Output of a DFT surrogate for possibly hypothetical materials.

Calculations on La6In7Sn7 (P212121) with ML-r²SCAN yield an estimated E_gap of 0.00 eV.
With ML-r²SCAN, we obtain for TaCo6Ge5B4 (Cmc21) an estimated E_gap of 0.00 eV.
With ML-r2SCAN+D4, we obtain for Bi3Sb (R-3m) an estimated E_gap of 0.00 eV.
Calculations on Nb3FeGe4Ru4Rh4 (P-3m1) with ML-r²SCAN yield an estimated E_gap of 0.00 eV.
With ML-r²SCAN, we obtain for BaPd4In2Sn (R-3m) an estimated E_gap of 0.00 eV.
With ML-r2SCAN+rVV10, we obtain for BaAu2SnS4 (I222) an estimated E_gap of 1.17 eV.
Calculations on LuCoSn (Pnma) with ML-r²SCAN yield an estimated E_gap of 0.00 eV.
Calculations on CaMg6Hf(GaO3)6 (R-3) with ML-r²SCAN yield an estimated E_gap of 3.90 eV.
Calculations on Ru2CrSn (Fm-3m) with ML-r²SCAN yield an estimated E_gap of 0.00 eV.
Calculations on Zn3Au3Ga2 (C2/m) with ML-r²SCAN yield an estimated E_gap of 0.00 eV.
Calculations on HoBiO3 (P63cm) with ML-r2SCANh (remark: 4f levels left out) yield an estimated E_gap of 3.23 eV.
With ML-r²SCAN, we obtain for Sc3SnAg4 (Im-3m) an estimated E_gap of 0.00 eV.
With ML-r2SCAN+rVV10, we obtain for BaLa2Te4 (R-3m) an estimated E_gap of 1.60 eV.
Calculations on Ga17NbMo2MnO36 (P1) with ML-r²SCAN yield an estimated E_gap of 1.61 eV.
With ML-r²SCAN, we obtain for BaSr2Ru4Si4 (I4mm) an estimated E_gap of 0.00 eV.
Calculations on CaAg4Al2 (I4/mmm) with ML-r²SCAN yield an estimated E_gap of 0.00 eV.